Output of a DFT surrogate for materials that may not exist.

ML-r2SCAN+rVV10 gives a stack of two NbOBr2 monolayers (remark: this method failed a lab check) an energy per unit area required to separate the layers of 0.23 J/m². ML-r2SCAN gives Ba4Sr6Ca2Mg in P321 an unscreened plasma frequency of 1.3 eV. ML-r2SCAN predicts that intermetallic HfTi3NbNi in P4/mmm, no. 123 has a resistivity ρ at 300 K of 73 uOhm cm. ML-r2SCAN+rVV10 with HSE06 band edges gives the hexagonal Ti2AlC(0001)/rhombohedral Ga2O3(0001) interface (remark: this method failed a lab check) an n-SBH of 0.1 eV. ML-r2SCAN gives Bi2SO5 (100) in C2, no. 5 a surface energy σ of 0.4 J/m². ML-r2SCAN with HSE06's shift predicts that non-crystalline Si0.51Mg0.22Te0.19Al0.08OxNy (N/(N+O) = 0.07) (remark: a learned potential made the glass; this method failed a lab check) has an estimated E_Tauc of 4.4 eV. ML-r2SCAN gives intermetallic CeCu4Al (021) in Cmmm, no. 65 a vacuum work function of 3.5 eV. ML-r2SCAN+rVV10 with HSE06 band edges predicts that a cubic ZnTe(110)/cubic Rb2PbCl6(100) heterostructure has a VBO (film relative to the substrate) of 2.0 eV. ML-r2SCAN with HSE06 band edges gives germanium incorporated on the zinc sublattice in zinc selenide (ZnSe) in F-43m, no. 216 (growth conditions most conducive to defect formation) (remark: further charges may be stable) a defect formation enthalpy with the Fermi energy at midgap of 1.2 eV. ML-r2SCAN predicts that the K impurity in Ti at T = 650 K has a Gibbs energy of GB segregation of -0.5 eV. ML-r2SCAN+rVV10 gives hexagonal Ru(10-11) covered by cubic ZrW2(111) (remark: this method failed a lab check) a work per unit area to separate the interface into two free surfaces of 6.3 J/m². ML-r2SCAN gives LiMnMoO4F in Fd-3m, no. 227 a static εr of 11. ML-r2SCAN predicts that intermetallic La4Ir3Cu in Pmm2, no. 25 has an estimated Eg of 0.0 eV. an ML model of the study of adsorption in HSE06 (starting from r2SCAN+rVV10's structures) gives a (2-1-12) slab of gadolinium indium oxide (GdIn2O4) in P31m, no. 157 an energy of oxygen adsorption with the Heyd–Scuseria–Ernzerhof (HSE06) functional of 1.6 eV. ML-HSE06 gives vanadium incorporated on the gallium sublattice in gallium arsenide (GaAs) in P63mc, no. 186 (remark: further charges may be stable) a (0/1-) acceptor level above the valence band of 1.1 eV. ML-r2SCAN predicts that a stack with a mixed oxide of molybdenum (75%) and dysprosium (25%) between amorphous SiO2 and amorphous HfO2 (remark: a learned potential made the glass; this method failed a lab check; the HfO2 is largely crystalline) has a ΔVth of -0.24 V. ML-r2SCAN+rVV10 gives hexagonal InGaO3(11-20) covered by hexagonal YSi2(10-10) (remark: this method failed a lab check) a work per unit area to separate the interface into two free surfaces of 1.7 J/m². ML-r2SCAN+rVV10 with HSE06 band edges gives Pt(111) on C(111) (diamond structure) an n-SBH of 3.9 eV. ML-r2SCAN+rVV10 with HSE06 band edges gives fluorine incorporated on the tellurium sublattice in zinc beryllium telluride (Zn3BeTe4) in P-43m, no. 215 (growth conditions most conducive to defect formation) (remark: further charges may be stable) a defect formation enthalpy with the Fermi energy at midgap of 2.7 eV. ML-HSE06 + SOC gives Zn0.0625Cd0.9375Te/Hg0.3125Mg0.6875Te on Zn0.1875Cd0.8125Te(001) (remark: this method failed a lab check) a VBO (first layer relative to the second layer) of 0.3 eV. ML-r2SCAN+rVV10 predicts that BaCu2Sb2Se6 in P-1, no. 2 (remark: without LO-TO splitting) has an ω_max(Γ) of 243 cm⁻¹. ML-HSE06 + SOC gives a ZnxCd1−xTe (x = 0.625)/Hg0.25Zn0.5Cd0.25Te heterostructure, coherently strained to (001)-oriented GaSb (remark: this method failed a lab check) a VBO (first layer relative to the second layer) of -0.2 eV. ML-r2SCAN with HSE06 band edges gives diamond(110) covered by NbSi2 (remark: this method failed a lab check) an n-SBH of 4.3 eV. ML-r2SCAN gives lanthanum platinum selenide (La2PtSe) in R-3, no. 148 a shear modulus μ of 26 GPa.